Properties predicted by machine learning for materials that may not exist (not simulated directly):

When H$_{i}$ in CdSnTe$_2$ (space group R3m, no. 160) is calculated with ML-r2SCAN+rVV10, against HSE06's band edges, the defect's deepest level, from the nearer band edge is 0.393 eV. We ran ML-r2SCAN, against HSE06's band edges on La$_{Si}$ in SiC (silicon carbide) (space group P6$_3$mc, no. 186) and found that its defect's deepest level, from the nearer band edge is 1.09 eV. We ran ML-r2SCAN, against HSE06's band edges on Cu$_{i}$ in In$_3$AlO$_6$ (space group R$\bar{3}$, no. 148) and found that its defect's deepest level, from the nearer band edge is 1.30 eV. We ran ML-r2SCAN, against HSE06's band edges on Zr$_{Sb}$ in BiSbO$_3$ (space group P2$_1$/c, no. 14) and found that its defect's deepest level, from the nearer band edge is 0.93 eV. When H$_{i}$ in LuNbO$_4$ (lutetium niobate) (space group C2/c, no. 15) is calculated with ML-r2SCAN, against HSE06's band edges, the defect's deepest level, from the nearer band edge is 1.27 eV. We ran ML-r2SCAN, against HSE06's band edges on Ga$_{Ge}$ in ZnIn$_2$GeO$_6$ (space group R3, no. 146) and found that its defect's deepest level, from the nearer band edge is 0.97 eV. We ran ML-r2SCAN, against HSE06's band edges on O$_{i}$ in LiTaO$_3$ (lithium tantalate) (space group R$\bar{3}$, no. 148) and found that its defect's deepest level, from the nearer band edge is 2.66 eV. We ran ML-r2SCAN, against HSE06's band edges on Cu$_{Ti}$ in Ti$_2$HfO$_6$ (space group P$\bar{3}$1m, no. 162) and found that its defect's deepest level, from the nearer band edge is 1.73 eV. When Mn on Ge's site in Ag2GeS3 (space group Cmc21) is calculated with ML-r2SCAN, against HSE06's band edges, the defect's deepest level, from the nearer band edge is 0.62 eV. When interstitial C in Be4Al3Cd2Cu3Hg3Se15 (space group C222) is calculated with ML-r2SCAN, against HSE06's band edges, the defect's deepest level, from the nearer band edge is 0.63 eV. We ran ML-r2SCAN+rVV10, against HSE06's band edges on H$_{i}$ in Mg$_2$CdSeS$_2$ (space group Cmc2$_1$, no. 36) and found that its defect's deepest level, from the nearer band edge is 1.16 eV. When Cu on Zn's site in Cs2Zn2FeSe4 (space group Ibam) is calculated with ML-r2SCAN, against HSE06's band edges, the defect's deepest level, from the nearer band edge is 1.09 eV. When O vacancy in LuTaO4 (space group Pbcn) is calculated with ML-r2SCAN, against HSE06's band edges, the defect's deepest level, from the nearer band edge is 1.98 eV. We ran ML-r2SCAN, against HSE06's band edges on Pd on B's site in B4N (space group Cm) and found that its defect's deepest level, from the nearer band edge is 1.46 eV. We ran ML-r2SCAN+rVV10, against HSE06's band edges on Au$_{Cd}$ in MgCdSe$_2$ (space group P$\bar{4}$m2, no. 115) and found that its defect's deepest level, from the nearer band edge is 1.19 eV. We ran ML-r2SCAN, against HSE06's band edges on Ni$_{i}$ in Y$_2$TiO$_5$ (space group Pnma, no. 62) and found that its defect's deepest level, from the nearer band edge is 2.46 eV. We ran ML-r2SCAN, against HSE06's band edges on Zn$_{i}$ in ZnTe (zinc telluride) (space group P6$_3$mc, no. 186) and found that its defect's deepest level, from the nearer band edge is 0.97 eV. We ran ML-r2SCAN, against HSE06's band edges on Ca$_{Bi}$ in Bi$_2$Sn$_2$O$_7$ (bismuth stannate) (space group I$\bar{4}$2d, no. 122) and found that its defect's deepest level, from the nearer band edge is 0.70 eV. We ran ML-r2SCAN+rVV10, against HSE06's band edges on interstitial Ni in BaSn2S3 (space group P21/m) and found that its defect's deepest level, from the nearer band edge is 0.74 eV. We ran ML-r2SCAN, against HSE06's band edges on H$_{i}$ in Ca$_3$Al$_3$SbSi$_2$O$_{14}$ (space group P321, no. 150) and found that its defect's deepest level, from the nearer band edge is 1.50 eV. We ran ML-r2SCAN+rVV10, against HSE06's band edges on Sb$_{Sn}$ in Sn$_3$O$_4$ (tritin tetroxide) (space group P2$_1$/c, no. 14) and found that its defect's deepest level, from the nearer band edge is 0.50 eV. When In$_{i}$ in Sc$_3$RhO$_6$ (space group R$\bar{3}$, no. 148) is calculated with ML-r2SCAN, against HSE06's band edges, the defect's deepest level, from the nearer band edge is 1.72 eV. We ran ML-r2SCAN, against HSE06's band edges on Tl$_{Pb}$ in Pb$_4$TiO$_6$ (space group Cc, no. 9) and found that its defect's deepest level, from the nearer band edge is 1.06 eV. When H$_{i}$ in Al$_2$BiP (space group I$\bar{4}$2d, no. 122) is calculated with ML-r2SCAN+rVV10, against HSE06's band edges, the defect's deepest level, from the nearer band edge is 0.54 eV. When Cl$_{i}$ in LiBeSnPN$_4$ (space group I$\bar{4}$, no. 82) is calculated with ML-r2SCAN, against HSE06's band edges, the defect's deepest level, from the nearer band edge is 1.41 eV. We ran ML-r2SCAN, against HSE06's band edges on Sr$_{Ac}$ in Ac$_2$MgO$_4$ (space group I4/mmm, no. 139) and found that its defect's deepest level, from the nearer band edge is 0.72 eV. We ran ML-r2SCAN, against HSE06's band edges on Ni$_{i}$ in La$_2$O$_3$ (lanthanum oxide) (space group P$\bar{3}$m1, no. 164) and found that its defect's deepest level, from the nearer band edge is 2.43 eV. When Fe$_{O}$ in YTaO$_4$ (yttrium tantalate) (space group Pnna, no. 52) is calculated with ML-r2SCAN, against HSE06's band edges, the defect's deepest level, from the nearer band edge is 2.39 eV. We ran ML-r2SCAN, against HSE06's band edges on F$_{i}$ in β-silicon triboride and found that its defect's deepest level, from the nearer band edge is 0.77 eV. When H$_{i}$ in Al$_2$WO$_6$ (space group P$\bar{3}$1m, no. 162) is calculated with ML-r2SCAN, against HSE06's band edges, the defect's deepest level, from the nearer band edge is 0.70 eV. When Fe$_{i}$ in Ge$_2$As$_2$Se$_5$ (space group P$\bar{3}$m1, no. 164) is calculated with ML-r2SCAN+rVV10, against HSE06's band edges, the defect's deepest level, from the nearer band edge is 0.282 eV. When interstitial N in HgCdTe2 (space group P-4m2) is calculated with ML-r2SCAN+rVV10, against HSE06's band edges, the defect's deepest level, from the nearer band edge is 0.208 eV.